PtSi3 deposited on amorphous ZrO2
functional: ML-r²SCAN
remark: a learned potential made the glass
ideal work of separation with unrelaxed surfaces: 2.27 J/m²

crystalline Mo3Ru deposited on amorphous SiO2
functional: ML-r²SCAN
remark: a learned potential made the glass
ideal work of separation with unrelaxed surfaces: 1.65 J/m²